CuNi2BSbAu2O10 in P3 by ML-r2SCAN+U and HSE06 -> electronic permittivity 4.80
YScO3/NaTaO3 on NaTaO3(001) by an ML model of a dielectric-dependent hybrid + spin-orbit coupling (remark: this method failed a lab check) -> electron barrier from the first layer into the second -2.73 eV
amorphous Si49La31Ta20 oxide by ML-r²SCAN (remark: a learned potential made the glass) -> formation energy -3.20 eV/atom
AlAs0.1875Sb0.8125/In0.3125Ga0.6875As0.0625Sb0.9375 heterojunction on InP(001) by ML-HSE06 + spin-orbit coupling (remark: this method failed a lab check) -> hole barrier from the first layer into the second -0.67 eV
film of La2O3 on Ge by ML-r2SCAN with hybrid band edges (remark: a learned potential made the glass; this method failed a lab check) -> electron barrier 2.72 eV
Nd8MnCr7O24 in P-1 by ML-r2SCAN+U -> bulk modulus 194 GPa
P-3m1 CaI2(0001) on R-3m MgAl2Se4(0001) by ML-r2SCAN+rVV10 with HSE06 band edges -> valence offset (film less substrate) -1.52 eV
DyRhGa5 in P4/mmm by ML-r²SCAN -> formation energy -0.63 eV per atom